Sr2B10Pb3Se20 (R-3m), (0001) surface; ML-r²SCAN+rVV10; ionization potential 5.79 eV
CrSbSe3 (Pnma), (001) surface; ML-r²SCAN+rVV10; ionization potential 5.22 eV
Ni2Ge3O8 (C2/m), (100) surface; ML-r²SCAN+U; ionization potential 5.98 eV
LaMgZnNbN4 (P31), (11-20) surface; ML-r2SCAN; ionization potential 3.82 eV
H8C6N4O(010) surface (Pmn21); ML-r²SCAN+rVV10; ionization potential 5.45 eV
BaZn2N2(01-11) surface (P-3m1); ML-r2SCAN; ionization potential 2.55 eV
MgMoO4(010) surface (P2/c); ML-r2SCAN; ionization potential 7.19 eV
CdBaTeS (R3m), (11-20) surface; ML-r2SCAN; ionization potential 4.61 eV
NaHSO4·H2O (Cc), (31-2) surface; ML-r2SCAN; ionization potential 7.40 eV
LiBaFeN2(110) surface (I213); ML-r2SCAN; ionization potential 1.84 eV
Ce2O2S(01-12) surface (P-3m1); ML-r²SCAN+rVV10; ionization potential 2.58 eV
Y2ZnGeO6 (Pca21), (010) surface; ML-r²SCAN+rVV10; ionization potential 6.67 eV
Si2ON2(01-15) surface (R-3m); ML-r2SCAN; ionization potential 6.55 eV
chalcopyrite MgGeP2(102) surface; ML-r2SCAN; ionization potential 5.47 eV
Ag8Cu8Al16GeS31 (Cm), (010) surface; ML-r²SCAN+rVV10; ionization potential 5.34 eV
BaHfCO5(100) surface (C2/c); ML-r2SCAN; ionization potential 5.87 eV
Al6MoO12(1-10) surface (P-1); ML-r2SCAN; ionization potential 7.37 eV
Cs2CdGeS4 (I-42m), (110) surface; ML-r2SCAN; ionization potential 3.62 eV
Ca2MnZrO6(11-1) surface (P21/c); ML-r²SCAN+U; ionization potential 5.51 eV
PdGa2S4(321) surface (I422); ML-r²SCAN+rVV10; ionization potential 5.87 eV
Zr6N13F (Aea2), (010) surface; ML-r2SCAN; ionization potential 4.86 eV
Mg2ZnB2Se6 (P312), (2-1-12) surface; ML-r²SCAN+rVV10; ionization potential 5.65 eV
MnSiP5(221) surface (Cm); ML-r2SCAN; ionization potential 5.14 eV
ordered K2AgAs0.5P0.5(013) surface (Amm2); ML-r²SCAN+rVV10; ionization potential 2.44 eV